Machine-learning estimates, not calculations

According to ML-DFT-HSE06, a defect pair of Si on the O site and La on the Hf site in monoclinic HfO2 (remark: shallow levels aren't counted) has a (-2/-3) level's depth below the conduction band minimum of 1.72 eV.